ML-r²SCAN+rVV10 predicts that an orthorhombic Bi<sub>2</sub>Al<sub>4</sub>O<sub>9</sub> (010)/tetragonal Sr<sub>3</sub>Ti<sub>2</sub>O<sub>7</sub> (001) stack has a shortest distance across the interface of 2.4 Å.
ML-r2SCAN gives GaPd5P (P4/mmm) (remark: probably metallic, and in good metals electrons carry most of the heat) a theoretical minimum κ<sub>L</sub> of 1.0 W m-1 K-1.
ML-r²SCAN+rVV10 shifted to the HSE06 gap predicts that C<sub>5</sub>H<sub>8</sub>O<sub>3</sub>S<sub>2</sub> (P2<sub>1</sub>/c) has a 589 nm birefringence of 0.19.
ML-r2SCAN gives Sr<sub>2</sub>Pd<sub>7</sub>Mg<sub>12</sub> (P-6) an ε′(633 nm) of -14.
ML-HSE06 predicts that Li2Se (P-62m) has an estimated direct gap E<sub>g</sub>^dir of 3.9 eV.
ML-r²SCAN shifted to the HSE06 gap gives PbTcO<sub>4</sub>I (Pmn2<sub>1</sub>) a real part of the refractive index for E ∥ c at 589 nm of 2.6.
ML-r2SCAN predicts that NiPdAu<sub>2</sub> (P4mm) has a magnetic polarization J of 0.17 T.
ML-r2SCAN gives the V<sub>Cu</sub><sup>0</sup> defect in Cu<sub>2</sub>WTe<sub>2</sub>Se<sub>2</sub> (Fmm2) a ΔM<sub>tot</sub> per vacancy of 0.00 Bohr magnetons.
ML-r2SCAN predicts that V<sub>4</sub>Ni<sub>3</sub>Ge<sub>2</sub>Pd<sub>3</sub> (P1) has an imaginary dielectric function ε<sub>2</sub> (interband only) at 0.75 eV of 51.
ML-r²SCAN+rVV10 predicts that IrRuBr<sub>3</sub>Cl<sub>3</sub> (Pm) has a magnetic moment of 0.00 Bohr magnetons per atom.
ML-r²SCAN+rVV10 predicts that an orthorhombic YCrO<sub>3</sub> (001)/tetragonal CdZnTe<sub>2</sub> (100) [zincblende (110)] stack has an interface dipole potential of -0.5 eV.
ML-r2SCAN predicts that Mg<sub>3</sub>Si<sub>2</sub> (Cmcm) has a width of the hyperbolic frequency range of 0.01 eV.
ML-r2SCAN predicts that Ni<sub>9</sub>AuIn<sub>2</sub> (P4/mmm) has a R(633 nm) of 66 %.
ML-r2SCAN gives ScY<sub>5</sub>Al<sub>4</sub> (P4/mmm) an elastic stiffness constant C<sub>66</sub> of 64 GPa.
ML-r²SCAN+rVV10 gives the (132) facet of Cd<sub>2</sub>ZnSe<sub>3</sub> (Imm2) an estimated energy gap at the surface of 1.2 eV.
ML-r2SCAN predicts that RbZn(CO3)F (P-6c2) has a volumetric mass density of 4.0 g/cm^3.